Estimated by a model fitted to DFT

| Crystal | Method | Remark | Result |
|---|---|---|---|
| wolframite-type zinc tungstate (010)–copper(001) interface | ML-estimated r²SCAN+rVV10 | this method failed a lab check: a work of adhesion's change between two substrates | ideal work of separation (W_sep) 0.92 J m⁻² |
| scandium monotelluride (10-10) on a beryllium(0001) substrate | ML-estimated r²SCAN+rVV10 | - | separation work 0.88 J m⁻² |
| nickel nitride (0001) on a molybdenum disilicide (110) substrate | ML-estimated r²SCAN+rVV10 | - | separation work 4.78 J m⁻² |
| fluorite-type cobalt disilicide (111)–lead(111) interface | ML-estimated r²SCAN+rVV10 | this method has passed no lab check, and failed one on pairs that react | ideal work of separation (W_sep) 1.71 J m⁻² |